Approximate values from a learned model for real and hypothetical materials:

When a (10$\bar{1}$0)-oriented hexagonal Al$_2$Y surface (P6$_3$/mmc) is calculated with ML-RPBE, the energy of hydrogen adsorption with the revised Perdew–Burke–Ernzerhof (RPBE) functional is -0.58 eV.

We ran an ML model of the study of adsorption in HSE06+D4 (starting from r2SCAN's structures) on the (010) surface of HoThCo4 (Pmmm) and found that its energy of adsorption of hydrogen from D4-corrected HSE06 is -0.95 eV.

We ran an ML model of the study of adsorption in HSE06 (starting from r2SCAN's structures) on a (001)-oriented tetragonal RuBaB surface (P4/nmm) and found that its HSE06 ΔE$_{ads}$(H) is -0.60 eV.

When the (31-4) surface of Ti2S3 (C2/m) is calculated with ML-RPBE, the energy of hydrogen adsorption with the revised Perdew–Burke–Ernzerhof (RPBE) functional is 0.46 eV.

We ran ML-RPBE on a (21$\bar{3}$0)-oriented hexagonal Ni$_{24}$In$_3$Hf$_3$La$_5$ surface (P6/mmm) and found that its energy of nitrogen adsorption with the revised Perdew–Burke–Ernzerhof (RPBE) functional is -1.09 eV.

We ran ML-r2SCAN on the (001) surface of HfICu (P4/nmm) and found that its r2SCAN-calculated sulfur adsorption energy ΔE_S is 0.21 eV.

When a (150)-oriented orthorhombic HfZnLaZr surface (Cmcm) is calculated with ML-r2SCAN, the OH adsorption energy (r2SCAN) is -2.56 eV.

We ran ML-BEEF-vdW, on RPBE's structures on a (10$\bar{1}$7)-oriented rhombohedral Ni$_{12}$GdB$_6$ surface (R$\bar{3}$m) and found that its ΔE_CH$_3$* (BEEF-vdW) is 0.28 eV.

We ran ML-RPBE on a (0001)-oriented rhombohedral Sn$_2$Ni$_3$Se$_2$ surface (R$\bar{3}$m) and found that its RPBE E$_{ad}$(CO) is -0.51 eV.

When a (102)-oriented surface of paratellurite (TeO$_2$) is calculated with an ML model of the study of adsorption in HSE06+D4 (starting from r2SCAN's structures), the energy of adsorption of fluorine from D4-corrected HSE06 is 1.39 eV.

When the (100) surface of K2Gd7BeI12Br5 (C2) is calculated with ML-RPBE, the energy of hydrogen adsorption with the revised Perdew–Burke–Ernzerhof (RPBE) functional is -0.23 eV.

We ran an ML model of the study of adsorption in HSE06 (starting from r2SCAN+rVV10's structures) on a (01$\bar{1}$2)-oriented rhombohedral BiCuO$_2$ surface (R$\bar{3}$m) and found that its E$_{ads}$ of CO (HSE06) is -0.34 eV.

We ran an ML model of the study of adsorption in HSE06 (starting from r2SCAN's structures) on a (0001)-oriented rhombohedral ZrNi$_2$O$_4$ surface (R$\bar{3}$m) and found that its E$_{ads}$ of OH (HSE06) is 2.03 eV.

When a (10$\bar{1}$4)-oriented rhombohedral Ru$_6$Cu$_3$Al$_{18}$Mn$_2$ surface (R3) is calculated with an ML model of the study of adsorption in HSE06 (starting from r2SCAN's structures), the HSE06 ΔE$_{ads}$(S) is -1.96 eV.

When a (010)-oriented orthorhombic CrLiO$_2$ surface (Ibam) is calculated with an ML model of the study of adsorption in HSE06 (starting from r2SCAN+rVV10's structures), the E$_{ads}$ of CO (HSE06) is -0.55 eV.

We ran ML-RPBE on a (102)-oriented monoclinic Zn$_3$HgO$_4$ surface (Pm) and found that its energy of nitrogen adsorption with the revised Perdew–Burke–Ernzerhof (RPBE) functional is 2.76 eV.

When a (110)-oriented cubic AgRuLiSb surface (F$\bar{4}$3m) is calculated with ML-BEEF-vdW, on RPBE's structures, the BEEF-vdW hydrogen adsorption energy E$_{ads}$ is -0.48 eV.

We ran an ML model of the study of adsorption in HSE06+D4 (starting from r2SCAN's structures) on a (001)-oriented tetragonal AuV surface (I$\bar{4}$m2) and found that its energy of adsorption of nitrogen from D4-corrected HSE06 is 1.40 eV.

We ran ML-r2SCAN on a (01$\bar{1}$5)-oriented rhombohedral Ta$_3$Mg$_5$N$_8$ surface (R$\bar{3}$m) and found that its NH$_3$ adsorption energy (r2SCAN) is -0.98 eV.

When a (100)-oriented cubic InRaO$_3$ surface (Pm$\bar{3}$m) is calculated with ML-RPBE, the energy of hydrogen adsorption with the revised Perdew–Burke–Ernzerhof (RPBE) functional is -1.84 eV.

When a (111)-oriented monoclinic RhGa$_3$In$_2$Ti$_8$ surface (Cm) is calculated with ML-RPBE, the energy of hydrogen adsorption with the revised Perdew–Burke–Ernzerhof (RPBE) functional is -0.97 eV.

We ran ML-r2SCAN on the (001) surface of CdSn35Bi35O (Pm) and found that its r2SCAN-calculated hydrogen adsorption energy ΔE_H is -0.36 eV.

We ran an ML model of the study of adsorption in HSE06 (starting from r2SCAN's structures) on a (100)-oriented cubic Fe$_4$TiSc surface (F$\bar{4}$3m) and found that its HSE06 ΔE$_{ads}$(H) is -0.94 eV.

When the (100) surface of EuO (Fm-3m) is calculated with ML-RPBE, the energy of nitrogen adsorption with the revised Perdew–Burke–Ernzerhof (RPBE) functional is 1.74 eV.